1. CaTa2N4 (061) surface (Cmcm): ML-r2SCAN meta-GGA E_surf 1.33 J m-2
2. Pb2ScPaS6 (R3), (11-20) surface: ML-r²SCAN+rVV10 E_surf 0.64 J m-2